Surrogate-model predictions for known or invented materials (not calculations):

ML-r2SCAN+U+rVV10 predicts that K3SrMnBr2Cl5 (I4/mmm) has a m*_h,∥c of 4 m₀.
ML-r²SCAN gives BeSnN2 (Pna21) a m*_h,∥c of 1.4 m₀.
ML-r2SCAN+rVV10 gives trigonal Na₆Be₃Te₂SeS₃ (P3m1) a m*_h,∥c of 17 m₀.
ML-r2SCAN+rVV10 gives trigonal V₂NpF₆ (P3̄m1) a m*_h,∥c of 26 m₀.
ML-r2SCAN+U gives rhombohedral BeGe(BO₃)₂ (R3̄) a m*_h,∥c of 2.9 m₀.
ML-r²SCAN predicts that monoclinic barium disilicate (BaSi₂O₅) (C2/m) has a m*_h,∥c of 4 m₀.
ML-r²SCAN predicts that BaFeBi2SeBrO4 (P4/nmm) has a m*_h,∥c of 8 m₀.
ML-r²SCAN gives Ca5Zn6N14 (P42/mmc) a m*_h,∥c of 2.5 m₀.
ML-r2SCAN+rVV10 gives orthorhombic CsCaAs (Pnma) a m*_h,∥c of 5 m₀.
ML-r²SCAN predicts that orthorhombic Ra₂Bi₂O₅ (Pnma) has a m*_h,∥c of 1.9 m₀.
ML-r²SCAN predicts that ZnGeN4 (Pmmn) has a m*_h,∥c of 2.2 m₀.
ML-r2SCAN+rVV10 gives Ti2GeSb4Se5S7 (Imm2) a m*_h,∥c of 1.8 m₀.
ML-r2SCAN+U+rVV10 gives trigonal CeNiI₆ (P3̄1m) a m*_h,∥c of 1.9 m₀.
ML-r²SCAN gives orthorhombic LaBe₂B₄O₈(BO₃) (Pna2₁) a m*_h,∥c of 6 m₀.
ML-r²SCAN gives orthorhombic Fr₃KF₄ (Cmmm) a m*_h,∥c of 1.8 m₀.
ML-r2SCAN+U predicts that orthorhombic CuMgVO₄ (Cmcm) has a m*_h,∥c of 4 m₀.